A fitted model's guesses (not simulated directly)

ML-r2SCAN+rVV10 with HSE06 band edges predicts that C$_{As}$ in MgBeSn$_2$As$_4$ in I$\bar{4}$, No. 82 (remark: further charges may be stable) has an acceptor ionization energy (0/−1) of 0.01 eV.

ML-r2SCAN with HSE06's shift predicts that a-AlHfSiO$_x$ (Al:Hf:Si = 61:28:11) (remark: a learned potential made the glass; this method failed a lab check) has an estimated E$_g$ (Tauc) of 5.96 eV.

ML-r2SCAN+rVV10 predicts that the (110) surface of NaNdBr4 in P-1 has an E$_{surf}$ of 0.24 J/m2.

ML-DFT-r2SCAN predicts that a-HfO$_2$ with a Mo$_3$Lu overlayer, with 2 O/nm² at the interface (remark: a learned potential made the glass; this method failed a lab check) has a WF_eff of 3.61 eV.

ML-r2SCAN with HSE06 band edges gives Ir on Ti's site in Ag2Ti4O9 in C2/m (remark: further charges may be stable) an acceptor ionization energy (0/−1) of 1.64 eV.

ML-r2SCAN, from the Fermi surface predicts that TiTaN$_2$ in P4/mmm, No. 123 has an average unscreened plasma frequency of 9.51 eV.

ML-DFT-r2SCAN predicts that a (100) slab of MgBeGe$_2$N$_4$ in Pc, No. 7 has an E$_{surf}$ of 1.93 J/m2.

ML-r2SCAN+rVV10 predicts that amorphous B53Al47 oxide (remark: a learned potential made the glass) has a Young modulus of 81 GPa.

ML-r2SCAN+U gives a (001) slab of Na$_2$Sc(SeO$_4$)$_2$·2H$_2$O in P$\bar{1}$, No. 2 (from the bulk band edges) an ionisation energy of 7.53 eV.

ML-r2SCAN+rVV10 predicts that 1L-MoSSe (S side down) contacted by IrO$_2$(110) has an unrelaxed work of separation W$_{sep}$ of 0.52 J/m2.

ML-DFT-r2SCAN gives a neutral La vacancy in La2Pt2Al in Fdd2 (La-rich) a defect formation enthalpy ΔH$_f$ of 2.62 eV.

ML-r2SCAN+rVV10 predicts that Cu2MnSiTeSe3 in Cm has a modulus of rigidity (G) of 24.1 GPa.